README: all listed values are machine-learned estimates of what the stated method would give and should not be cited as calculations or measurements. Some random noise has been added.

Estimated relaxed work of separation (cost per unit area of detaching the film, with the impurity on the more favourable face) for W(110) on TiSi-ended Mn5Si3-type Ti5Si3(10-11) with 1.1e15 S atoms per square centimetre between them (remark: not checked against measurements) (ML-r2SCAN): 2.0 J/m2.
The ML-r2SCAN prediction for the relaxed work of separation (cost per unit area of detaching the film, with the impurity on the more favourable face) of Au(001)/CrB-type TaB(101) with 1.00 ML of S between film and substrate (remark: not checked against measurements) is 0.12 J/m².
Result for an overlayer of Au(111) on Mo-ended A15-type Mo3Si(001) with 6.3 atoms/nm² of S at the buried interface (remark: not checked against measurements), ML-r2SCAN level, impurity-modified work of separation: about 0.3 J/m².
ML-r2SCAN puts the impurity-modified work of separation for W(110)/δ-MoN-type MoN(10-11) with a sheet density of 9.3e14 F atoms per cm² between film and substrate (remark: not checked against measurements) at about 1.36 J/m².
The ML-r2SCAN work of adhesion (energy per area to part the interface into relaxed surfaces, leaving the impurity where the energy is lower) for CaF2(110) (fluorite structure) coated with RuAl(110), with a sheet density of 1.1e15 Cl atoms per cm² at the boundary (remark: not checked against measurements) is about 0.1 J/m2.
Note on a layer of Ni(001) on a substrate of rock salt-type LiF(110) with N at an areal density of 13.4 nm^-2 sandwiched between them (remark: not checked against measurements): work of adhesion (energy per area to part the interface into relaxed surfaces, leaving the impurity where the energy is lower) with ML-r2SCAN is 0.0 J/m².
The ML-r2SCAN functional places the interfacial work of separation for the Rh(001)/X1 oxyorthosilicate-type La2SiO5(-101) interface after the addition of 9.7 atoms of C per square nanometre (remark: not checked against measurements) at 0.6 J/m2.
For the work of separation (relaxed, with the impurity staying on whichever surface gives the lower energy) of the Mo(110)/A-type sesquioxide-type La2O3(0001) interface with O at an areal density of 6.5 nm^-2 (remark: this method failed a lab check: a work of adhesion's change between two substrates), ML-r2SCAN+rVV10 yields about 1.76 J/m2.
Next is W(110) on rock salt-type TiN(110) with an amount of N equivalent to 0.91 ML trapped beneath the film (remark: not checked against measurements), where ML-r2SCAN puts the work of separation after relaxation at 1.9 J/m².
If ML-r2SCAN+rVV10 is used for Pt(111) in contact with rutile-type GeO2(101) across an interface containing 3.2 atoms/nm² of Cr (remark: this method failed a lab check: a work of adhesion's change between two substrates), the resulting interfacial work of separation is 1.82 J/m2.
Method: ML-r2SCAN+rVV10; property: interfacial work of separation; structure: the interface between Os(0001) and CaF2(111) (fluorite structure) containing 7.9e14 atoms/cm² of Ti (remark: this method failed a lab check: a work of adhesion's change between two substrates); value: 1.3 J/m².
The ML-r2SCAN+rVV10 interfacial work of separation (both surfaces relaxed, impurity retained by the one that binds it more strongly) for a layer of In(101) on a substrate of C-ended tungsten carbide-type WC(0001) with 0.29 ML of C sandwiched between them (remark: this method has passed no lab check, and failed one on pairs that react) is 1.8 J/m2.
According to ML-r2SCAN+rVV10, the relaxed adhesion energy (work per area to split the interface, minimized over which surface keeps the impurity) for Ta(110) on Al2O3(100) (β-gallia structure) with F at a dose of 4.6e14 cm^-2 where the two meet (remark: this method failed a lab check: a work of adhesion's change between two substrates) equals 0.3 J/m2.
Modelling the Rh(111)/antifluorite-type Li2O(111) interface with O at a dose of 6.2e14 cm^-2 (remark: this method failed a lab check: a work of adhesion's change between two substrates) with ML-r2SCAN+rVV10, one finds that the relaxed separation work is 0.75 J/m².
At the ML-r2SCAN+rVV10 level, the relaxed separation work for an interface holding 10.6 atoms of Ti per square nanometre between In(101) and BaF2(111) (fluorite structure) (remark: this method failed a lab check: a work of adhesion's change between two substrates) is 1.43 J/m².
